# Learned estimates of DFT results for real and hypothetical materials

According to ML-r2SCAN+rVV10, amorphous gallium-germanium-tellurium (19 at.% Ga, 38 at.% Ge and 43 at.% Te) (remark: a learned potential made the glass) has a formation energy of 0.0 eV per atom. At the ML-r2SCAN+rVV10 level, a-(Ca<sub>0.77</sub>Zn<sub>0.23</sub>)O (remark: a learned potential made the glass) shows a formation energy of -2.7 eV per atom. At the ML-r2SCAN+rVV10 level, a-Sn<sub>25.9</sub>Si<sub>3.4</sub>In<sub>2.7</sub>Ga<sub>2</sub>O<sub>65.9</sub> (remark: a learned potential made the glass) shows a formation energy of -1.9 eV per atom. According to ML-r2SCAN+rVV10, amorphous In53Zn43Co4 oxide (remark: a learned potential made the glass) has a formation energy of -1.7 eV per atom. According to ML-r2SCAN+rVV10, a-Sn<sub>18.5</sub>In<sub>9.8</sub>Al<sub>5.8</sub>Ga<sub>2.2</sub>O<sub>63.7</sub> (remark: a learned potential made the glass) has a formation energy of -2.0 eV per atom. According to ML-r2SCAN+rVV10, a-Zn<sub>22.6</sub>W<sub>9.8</sub>Si<sub>5.3</sub>O<sub>62.4</sub> (remark: a learned potential made the glass) has a formation energy of -2.1 eV per atom. According to ML-r²SCAN, hafnium-calcium-tungsten-boron metallic glass (40 at.% Hf, 38 at.% Ca, 11 at.% W and 11 at.% B) (remark: a learned potential made the glass) has a formation energy of 0.2 eV per atom. At the ML-r²SCAN level, iron-cobalt-bismuth metallic glass (42 at.% Fe, 42 at.% Co and 16 at.% Bi) (remark: a learned potential made the glass) shows a formation energy of 0.2 eV per atom.